Machine-learning estimates, not calculations

Compound & Method & Remark & Work of separation [J/m²] \\
\hline
MAX-phase Zr$_2$InN (0001)/pyrite-type RuTe$_2$ (111) stack & ML-predicted r²SCAN+rVV10 & this method failed a lab check: work of separation & 3.43 \\
interface between AgMg (110) and TaN (110) (rock salt type) & ML-predicted r²SCAN+rVV10 & this method has passed no lab check, and failed one on pairs that react & 2.76 \\